* Al3Ir gate on a-ZrO2: ML-r2SCAN (remark: a learned potential made the glass; this method failed a lab check) effective work function of the metal on the dielectric 3.65 eV
* Ir3Cd gate on a-ZrO2: ML-r2SCAN (remark: a learned potential made the glass; this method failed a lab check) effective work function of the metal on the dielectric 4.29 eV
* Ru3Rh gate on a-SiO2: ML-r2SCAN (remark: a learned potential made the glass; this method failed a lab check) effective work function of the metal on the dielectric 4.45 eV
* HfSc gate on a-HfO2, interfacial oxygen 4.5 nm⁻²: ML-r2SCAN (remark: a learned potential made the glass; this method failed a lab check) effective work function of the metal on the dielectric 3.40 eV
* Zn3Lu gate on a-ZrO2: ML-r2SCAN (remark: a learned potential made the glass; this method failed a lab check) effective work function of the metal on the dielectric 3.65 eV
* Lu3Hf gate on a-SiO2: ML-r2SCAN (remark: a learned potential made the glass; this method failed a lab check) effective work function of the metal on the dielectric 3.32 eV
* Ru3Ga gate on a-ZrO2: ML-r2SCAN (remark: a learned potential made the glass; this method failed a lab check) effective work function of the metal on the dielectric 4.37 eV
* In3Re gate on a-ZrO2: ML-r2SCAN (remark: a learned potential made the glass; this method failed a lab check) effective work function of the metal on the dielectric 4.02 eV
* Sn3V gate on a-Al2O3: ML-r2SCAN (remark: a learned potential made the glass; this method failed a lab check) effective work function of the metal on the dielectric 4.26 eV
* Ti3Pb on amorphous SiO2: ML-r2SCAN (remark: a learned potential made the glass; this method failed a lab check) effective work function of the metal on the dielectric 4.08 eV
* AgTa gate on a-HfO2: ML-r2SCAN (remark: a learned potential made the glass; this method failed a lab check) effective work function of the metal on the dielectric 3.80 eV
* crystalline HfTaC2 gate on a-ZrO2: ML-r2SCAN (remark: a learned potential made the glass; this method failed a lab check) effective work function of the metal on the dielectric 3.83 eV
* Hf3Y gate on a-Al2O3: ML-r2SCAN (remark: a learned potential made the glass; this method failed a lab check) effective work function of the metal on the dielectric 3.48 eV
* IrSi3 gate on a-SiO2: ML-r2SCAN (remark: a learned potential made the glass; this method failed a lab check) effective work function of the metal on the dielectric 4.26 eV
* Ru3V gate on a-ZrO2: ML-r2SCAN (remark: a learned potential made the glass; this method failed a lab check) effective work function of the metal on the dielectric 4.32 eV
* crystalline MoHfC2 gate on a-Al2O3: ML-r2SCAN (remark: a learned potential made the glass; this method failed a lab check) effective work function of the metal on the dielectric 3.93 eV
* MgMo gate on a-HfO2: ML-r2SCAN (remark: a learned potential made the glass; this method failed a lab check) effective work function of the metal on the dielectric 3.32 eV
* crystalline TaWN2 gate on a-ZrO2: ML-r2SCAN (remark: a learned potential made the glass; this method failed a lab check) effective work function of the metal on the dielectric 4.40 eV
* crystalline Cr3Al gate on a-HfO2, interfacial oxygen 2 nm⁻²: ML-r2SCAN (remark: a learned potential made the glass; this method failed a lab check) effective work function of the metal on the dielectric 4.07 eV
* AgIn gate on a-SiO2: ML-r2SCAN (remark: a learned potential made the glass; this method failed a lab check) effective work function of the metal on the dielectric 4.00 eV
* largely disordered PbRu gate on a-ZrO2, interfacial oxygen 7 nm⁻²: ML-r2SCAN (remark: a learned potential made the glass; this method failed a lab check) effective work function of the metal on the dielectric 4.98 eV
* crystalline VW gate on a-ZrO2: ML-r2SCAN (remark: a learned potential made the glass; this method failed a lab check) effective work function of the metal on the dielectric 3.83 eV
* crystalline V3Mo on amorphous Al2O3 with 2 O/nm² between them: ML-r2SCAN (remark: a learned potential made the glass; this method failed a lab check) effective work function of the metal on the dielectric 3.98 eV
* W3Ir on amorphous Al2O3: ML-r2SCAN (remark: a learned potential made the glass; this method failed a lab check) effective work function of the metal on the dielectric 4.26 eV
* Rh3Ir on amorphous SiO2: ML-r2SCAN (remark: a learned potential made the glass; this method failed a lab check) effective work function of the metal on the dielectric 4.66 eV
* WTi on amorphous SiO2: ML-r2SCAN (remark: a learned potential made the glass; this method failed a lab check) effective work function of the metal on the dielectric 3.83 eV
* crystalline Y3Ru on amorphous ZrO2: ML-r2SCAN (remark: a learned potential made the glass; this method failed a lab check) effective work function of the metal on the dielectric 3.50 eV
* Cr gate on a-HfSiO4: ML-r2SCAN (remark: a learned potential made the glass; this method failed a lab check) effective work function of the metal on the dielectric 4.20 eV
* BeSr on amorphous ZrO2 with 7 O/nm² between them: ML-r2SCAN (remark: a learned potential made the glass; this method failed a lab check) effective work function of the metal on the dielectric 3.50 eV
* crystalline Ta3WN4 gate on a-HfO2: ML-r2SCAN (remark: a learned potential made the glass; this method failed a lab check) effective work function of the metal on the dielectric 4.70 eV
* InTa gate on a-SiO2: ML-r2SCAN (remark: a learned potential made the glass; this method failed a lab check) effective work function of the metal on the dielectric 4.16 eV
* Ag3Ir on amorphous Al2O3: ML-r2SCAN (remark: a learned potential made the glass; this method failed a lab check) effective work function of the metal on the dielectric 4.21 eV